Estimates, from a fitted model

# ML-estimated Youngs modulus [GPa]; ML-estimated bulk modulus [GPa]
HfTiNbCrMoC5: 440 273
CuSnSeO: 61 64
Ti₂AlC₀.₂N₀.₈: 280 168
Ti3Nb2O3N2: 320 232
Mn₀.₆₉Fe₀.₃₁NiGe: 160 132
Ta₀.₃₃Fe₀.₄₃₂Re₀.₀₁₈Al₀.₂₂: 270 208
Ti₀.₈₁Hf₀.₁₉N: 450 292
Ba₀.₉₂Ni₄Sb₆.₉Sn₅.₁ (Im-3): 120 85
Fe0.95Ni0.05: 190 153
CaSbCo: 90 61
Nb₇Fe₆: 230 211
Zr₃Si₀.₆Sn₀.₄C₂: 270 161
IrNi₇: 240 210
YFe₆Pb₆: 110 77
Ti₀.₇₃Al₀.₂₇N: 450 280
Ti₃Zn₃N: 230 161